Neural-network predictions for known or invented materials (not calculations).

## monoclinic Ac2SnWO6 (P21/c, #14), (10-2)-oriented surface
ML-DFT-r2SCAN results
surface formation energy: 0.62 J/m²

## orthorhombic Na2(OH)I (Pnma, #62), (101)-oriented surface
ML-r²SCAN+rVV10 results
surface formation energy: 0.30 J/m²

## hexagonal LaTc (P63/mmc, #194), (21-30)-oriented surface
ML-DFT (LDA) results
surface formation energy: 1.12 J/m²

## cubic Ba2MgUO6 (Fm-3m, #225), (311)-oriented surface
ML-r²SCAN+U results
surface formation energy: 1.11 J/m²

## cubic Ni18Sb3RhAu2 (Fm-3m, #225), (111)-oriented surface
ML-DFT-r2SCAN results
surface formation energy: 1.53 J/m²

## FrCuNpSe3 (Cmcm), (130) surface
ML-r²SCAN+rVV10 results
surface formation energy: 0.48 J/m²

## orthorhombic YHfAu6 (Pmm2, #25), (013)-oriented surface
ML-DFT-r2SCAN results
surface formation energy: 1.17 J/m²

## ReAl4 (P21/m), (001) surface
ML-DFT-r2SCAN results
surface formation energy: 1.33 J/m²

## Zn2GeSi5As4 (Cm), (010) surface
ML-DFT-r2SCAN results
surface formation energy: 0.96 J/m²

## orthorhombic LiRh5Ga6 (Pmmn, #59), (010)-oriented surface
ML-r²SCAN+rVV10 results
surface formation energy: 1.48 J/m²

## monoclinic Pd6PtAu (C2/m, #12), (131)-oriented surface
ML-DFT-r2SCAN results
surface formation energy: 1.49 J/m²

## Ti2Se (P-3m1), (11-20) surface
ML-DFT-r2SCAN results
surface formation energy: 1.28 J/m²

## tetragonal DyHfCuH3 (P4/nmm, #129), (110)-oriented surface
ML-DFT-r2SCAN results
surface formation energy: 1.41 J/m²

## Ir2ZnAl (P4/mmm), (112) surface
ML-DFT-r2SCAN results
surface formation energy: 2.39 J/m²

## orthorhombic Ba2CrSe4 (Pnma, #62), (111)-oriented surface
ML-r²SCAN+rVV10 results
surface formation energy: 0.49 J/m²

## monoclinic AlRe3O12 (C2/c, #15), (011)-oriented surface
ML-DFT-r2SCAN results
surface formation energy: 0.25 J/m²